Properties predicted by machine learning for possibly hypothetical materials

- P-3m1 MgI2(01-11) covered by I4/mcm Ta2B(101), coincidence cell 4: ML-r2SCAN+rVV10 with HSE06 band edges (remark: this method failed a lab check) electron barrier 1.2 eV
- MgP in No. 36: ML-r2SCAN and r2SCAN+rVV10 static permittivity 12
- Fm-3m SrSe(100) on R3m RbIO3(11-20): ML-r2SCAN+rVV10 (remark: this method failed a lab check) work of separation 0.4 J/m²
- Br6MnPt in No. 15: ML-r2SCAN+U+rVV10 mean electron mass 2.3 electron masses
- (11-23) At3FeFr surface in No. 167: ML-r2SCAN+rVV10 surface energy 0.2 J/m²
- CaFe2MgO24P6Ti2 in No. 146: ML-r2SCAN+U (remark: without LO-TO splitting) top optical phonon 1226 cm⁻¹
- cubic antiperovskite Mg3NP: ML-r2SCAN and r2SCAN+rVV10 static permittivity 29
- GaSb3Te2 in No. 194: ML-DFT (r2SCAN) resistivity at 300 K 71 μΩ cm
- Si(110) with a RhGa overlayer: ML-r2SCAN with HSE06 band edges (remark: this method failed a lab check) electron barrier 0.6 eV
- a-SiO2/a-HfO2 interface with Ac–Ti oxide interlayer (cation ratio 50:50): ML-DFT (r2SCAN) (remark: a learned potential made the glass; this method failed a lab check; the HfO2 is largely crystalline) threshold shift -0.38 V
- CoO9P3 in No. 2: ML-r2SCAN+U bulk modulus 39 GPa
- Bi(0001) on La2SiO5(−101) (X1 oxyorthosilicate structure): ML-r2SCAN+rVV10 (remark: this method failed a lab check) work of separation 0.4 J/m²
- Co5Pd2SnY2 in No. 127: ML-DFT (r2SCAN) plasma frequency 2.6 eV
- Se4VYb2 in No. 227: ML-DFT (r2SCAN) estimated band gap 0.0 eV
- ZnO(10-10) with a Mg3La overlayer: ML-r2SCAN with HSE06 band edges (remark: this method failed a lab check) electron barrier -0.2 eV
- Co3Ho2Si5 in No. 72: ML-DFT (r2SCAN) bulk modulus 154 GPa
- crystalline TaTc–amorphous Al2O3 interface: ML-DFT (r2SCAN) (remark: a learned potential made the glass) unrelaxed work of separation 2.8 J/m²
- Rb2PuBr2Cl4 in C2/m: ML-r2SCAN+U+rVV10 mean electron mass 19 electron masses
- stack with Th oxide between amorphous SiO2 and amorphous HfO2 at a coverage of 3.6×10¹⁴ cations/cm²: ML-DFT (r2SCAN) (remark: a learned potential made the glass; this method failed a lab check; the HfO2 is largely crystalline) threshold shift -0.41 V
- Ca2GaLuTe4 in No. 65: ML-hybrid DFT (HSE06) estimated band gap 1.0 eV
- (110) ordered In0.5Al0.5N surface in No. 122, from the bulk band edges: ML-hybrid DFT (HSE06) ionization potential 6.3 eV
- LiZn2InSeS3 in P2/m: ML-r2SCAN+rVV10 hole mass 0.9 m_e
- ordered BaSr0.25Ca0.75CoO4 in No. 225: ML-DFT (r2SCAN) shear modulus 63 GPa
- Nb5Ru2V in No. 139: ML-DFT (PBEsol) shear modulus 85 GPa